H34 In27 N6 Ru1 Ti3 [R3, no. 146] / ML-r2SCAN+rVV10 shifted to the HSE06 gap / photon energy at which the direct absorption coefficient reaches 1 μm⁻¹: 1.4 eV
Am1 O8 Sr6 [Fm-3m, no. 225] / ML-r2SCAN shifted to the HSE06 gap / photon energy at which the direct absorption coefficient reaches 1 μm⁻¹: 2.9 eV
TlRhGeBr6 [P312] / ML-r2SCAN+rVV10 shifted to the HSE06 gap / photon energy at which the direct absorption coefficient reaches 1 μm⁻¹: 2.4 eV
Hg1 Te4 Zn3 [P-43m, no. 215] / ML-r2SCAN shifted to the HSE06 gap+SOC / photon energy at which the direct absorption coefficient reaches 1 μm⁻¹: 1.4 eV
Ho2Sn2O7 [Fd-3m] / ML-r2SCAN shifted to the HSE06 gap / photon energy at which the direct absorption coefficient reaches 1 μm⁻¹: 5.1 eV
Cl12 Co2 In1 Tl1 [Fddd, no. 70] / ML-r2SCAN+U+rVV10 shifted to the HSE06 gap / photon energy at which the direct absorption coefficient reaches 1 μm⁻¹: 2.4 eV
Bi2 Cs2 Mg1 S5 [Pnma, no. 62] / ML-r2SCAN shifted to the HSE06 gap+SOC / photon energy at which the direct absorption coefficient reaches 1 μm⁻¹: 2.0 eV
CsSiF5 [Imm2] / ML-r2SCAN shifted to the HSE06 gap / photon energy at which the direct absorption coefficient reaches 1 μm⁻¹: 9.8 eV
Ca2Mn6Cu3O16 [P-1] / ML-r2SCAN+U shifted to the HSE06 gap / photon energy at which the direct absorption coefficient reaches 1 μm⁻¹: 2.0 eV
Ge1 N1 [C2/m, no. 12] / ML-r2SCAN+rVV10 shifted to the HSE06 gap / photon energy at which the direct absorption coefficient reaches 1 μm⁻¹: 2.4 eV
C4 Ge1 Na4 O16 Zr2 [C2/c, no. 15] / ML-r2SCAN shifted to the HSE06 gap / photon energy at which the direct absorption coefficient reaches 1 μm⁻¹: 6.2 eV
Rb2LiBiBr6 [Fm-3m] / ML-r2SCAN+rVV10 shifted to the HSE06 gap / photon energy at which the direct absorption coefficient reaches 1 μm⁻¹: 4.0 eV
Ba2Hf2MgTiO9 [P4/mbm] / ML-r2SCAN shifted to the HSE06 gap / photon energy at which the direct absorption coefficient reaches 1 μm⁻¹: 4.3 eV
K2MgTi2S6 [C2/m] / ML-r2SCAN+rVV10 shifted to the HSE06 gap / photon energy at which the direct absorption coefficient reaches 1 μm⁻¹: 2.1 eV
I6 In1 Ti2 [C2, no. 5] / ML-r2SCAN+U+rVV10 shifted to the HSE06 gap / photon energy at which the direct absorption coefficient reaches 1 μm⁻¹: 1.4 eV
K2 O12 U3 Zr1 [R-3m, no. 166] / ML-r2SCAN shifted to the HSE06 gap / photon energy at which the direct absorption coefficient reaches 1 μm⁻¹: 4.1 eV
stannite Cu2BeSnS4 / ML-r2SCAN shifted to the HSE06 gap / photon energy at which the direct absorption coefficient reaches 1 μm⁻¹: 1.2 eV
Ba2 Cd1 N2 [I4/mmm, no. 139] / ML-r2SCAN shifted to the HSE06 gap / photon energy at which the direct absorption coefficient reaches 1 μm⁻¹: 1.5 eV
ErUCu2Cl3O3 [C2] / ML-r2SCAN shifted to the HSE06 gap / photon energy at which the direct absorption coefficient reaches 1 μm⁻¹: 2.5 eV
Br4 Sb1 Tl1 [R-3, no. 148] / ML-r2SCAN+rVV10 shifted to the HSE06 gap / photon energy at which the direct absorption coefficient reaches 1 μm⁻¹: 3.1 eV
B15 H14 Nb1 O4 [Cc, no. 9] / ML-r2SCAN+rVV10 shifted to the HSE06 gap / photon energy at which the direct absorption coefficient reaches 1 μm⁻¹: 2.3 eV
H4 Na2 Zn1 [Pnma, no. 62] / ML-r2SCAN shifted to the HSE06 gap / photon energy at which the direct absorption coefficient reaches 1 μm⁻¹: 5.4 eV
Br8 Ca3 Na2 [C2/m, no. 12] / ML-r2SCAN+rVV10 shifted to the HSE06 gap / photon energy at which the direct absorption coefficient reaches 1 μm⁻¹: 6.0 eV
Ca1 S4 Sn3 [Cmcm, no. 63] / ML-r2SCAN shifted to the HSE06 gap / photon energy at which the direct absorption coefficient reaches 1 μm⁻¹: 0.8 eV